These calculated values have been blurred a little, so none is exact

compound  case  method  remark  result
monoclinic HfO2  first-neighbour pair formed by Ta substituting for Hf and substitutional Sr on the Hf site  approximate HSE06  -  binding energy (positive if they attract) (Sr_Hf(-2) + Ta_Hf(+1) → Sr_Hf–Ta_Hf(-1)) 0.5 eV
silicon  complex of In replacing a Si atom and N substituting for Si  approximate HSE06  -  charge-neutral pair binding energy 1.65 eV
zincite (ZnO)  substitutional F on the O site next to Li at a site normally held by Zn  approximate HSE06  a level of Li_Zn(0) may be missing; Li_Zn probably holds its hole too weakly here  charge-neutral pair binding energy 3.58 eV
theta-Al2O3  nearest-neighbor pair of a Si_Al substitution and a N atom occupying an O site  approximate HSE06  -  pair binding energy at total charge +2 -0.41 eV